# ML estimates for real and hypothetical materials (not first-principles results)

[ML-DFT-r2SCAN] Ta₃Sc/a-HfO₂, with 4.5 O/nm² at the interface (remark: a learned potential made the glass; this method failed a lab check): effective work function = 3.6 eV
[ML-DFT-r2SCAN] Pt₃Cr/a-HfO₂, with 2 O/nm² at the interface (remark: a learned potential made the glass; this method failed a lab check): effective work function = 5.1 eV
[ML-DFT-r2SCAN] largely disordered Mo₃La/a-HfO₂, with 2 O/nm² at the interface (remark: a learned potential made the glass; this method failed a lab check): effective work function = 3.5 eV
[ML-DFT-r2SCAN] Au₃V/a-Al₂O₃, with 7 O/nm² at the interface (remark: a learned potential made the glass; this method failed a lab check): effective work function = 5.9 eV
[ML-DFT-r2SCAN] crystalline MoV/a-ZrO₂, with 2 O/nm² at the interface (remark: a learned potential made the glass; this method failed a lab check): effective work function = 3.8 eV
[ML-DFT-r2SCAN] ZnSi/a-Al₂O₃ (remark: a learned potential made the glass; this method failed a lab check): effective work function = 4.0 eV
[ML-DFT-r2SCAN] largely disordered CrHf/a-HfO₂ (remark: a learned potential made the glass; this method failed a lab check): effective work function = 3.6 eV
[ML-DFT-r2SCAN] Ir3W on amorphous Al2O3 with 2 O/nm² between them (remark: a learned potential made the glass; this method failed a lab check): effective work function = 5.0 eV
[ML-DFT-r2SCAN] AuHf on amorphous ZrO2 (remark: a learned potential made the glass; this method failed a lab check): effective work function = 3.7 eV
[ML-DFT-r2SCAN] Mo₃Ir/a-SiO₂ (remark: a learned potential made the glass; this method failed a lab check): effective work function = 4.2 eV
[ML-DFT-r2SCAN] largely disordered Ni₃Zr/a-SiO₂ (remark: a learned potential made the glass; this method failed a lab check): effective work function = 3.8 eV
[ML-DFT-r2SCAN] crystalline Nb₃Ir/a-ZrO₂ (remark: a learned potential made the glass; this method failed a lab check): effective work function = 3.8 eV
[ML-DFT-r2SCAN] PbSn/a-HfO₂ (remark: a learned potential made the glass; this method failed a lab check): effective work function = 4.2 eV
[ML-DFT-r2SCAN] crystalline Ti₃Mg/a-Al₂O₃ (remark: a learned potential made the glass; this method failed a lab check): effective work function = 3.5 eV
[ML-DFT-r2SCAN] largely disordered LaZr on amorphous HfO2 with 7 O/nm² between them (remark: a learned potential made the glass; this method failed a lab check): effective work function = 3.3 eV
[ML-DFT-r2SCAN] W₃Cr/a-ZrO₂ (remark: a learned potential made the glass; this method failed a lab check): effective work function = 4.0 eV
[ML-DFT-r2SCAN] crystalline Pd/a-Al₂O₃ (remark: a learned potential made the glass; this method failed a lab check): effective work function = 5.3 eV
[ML-DFT-r2SCAN] IrY/a-HfO₂ (remark: a learned potential made the glass; this method failed a lab check): effective work function = 3.5 eV
[ML-DFT-r2SCAN] crystalline Al₃TaN₄/a-Al₂O₃, with 7 O/nm² at the interface (remark: a learned potential made the glass; this method failed a lab check): effective work function = 4.6 eV
[ML-DFT-r2SCAN] PdTa/a-HfSiO₄ (remark: a learned potential made the glass; this method failed a lab check): effective work function = 4.4 eV
[ML-DFT-r2SCAN] Mn3Cr on amorphous SiO2 (remark: a learned potential made the glass; this method failed a lab check): effective work function = 4.2 eV
[ML-DFT-r2SCAN] Bi₃Zr/a-HfO₂ (remark: a learned potential made the glass; this method failed a lab check): effective work function = 3.9 eV
[ML-DFT-r2SCAN] CuTc on amorphous Al2O3 (remark: a learned potential made the glass; this method failed a lab check): effective work function = 4.1 eV
[ML-DFT-r2SCAN] crystalline W₃ZrC₄/a-ZrO₂ (remark: a learned potential made the glass; this method failed a lab check): effective work function = 4.0 eV
[ML-DFT-r2SCAN] PtRh/a-HfO₂, with 4.5 O/nm² at the interface (remark: a learned potential made the glass; this method failed a lab check): effective work function = 5.8 eV
[ML-DFT-r2SCAN] crystalline Mo₃AlC₄/a-HfO₂, with 2 O/nm² at the interface (remark: a learned potential made the glass; this method failed a lab check): effective work function = 4.0 eV
[ML-DFT-r2SCAN] crystalline Hf₃AlN₄/a-Al₂O₃ (remark: a learned potential made the glass; this method failed a lab check): effective work function = 4.5 eV
[ML-DFT-r2SCAN] crystalline Os₃BaN₄/a-SiO₂ (remark: a learned potential made the glass; this method failed a lab check): effective work function = 3.4 eV
[ML-DFT-r2SCAN] FeTc₃/a-ZrO₂ (remark: a learned potential made the glass; this method failed a lab check): effective work function = 4.3 eV
[ML-DFT-r2SCAN] Re₃Cr/a-SiO₂ (remark: a learned potential made the glass; this method failed a lab check): effective work function = 4.2 eV
[ML-DFT-r2SCAN] HfTa/a-HfO₂, with 7 O/nm² at the interface (remark: a learned potential made the glass; this method failed a lab check): effective work function = 3.6 eV
[ML-DFT-r2SCAN] BeIr/a-ZrO₂ (remark: a learned potential made the glass; this method failed a lab check): effective work function = 4.2 eV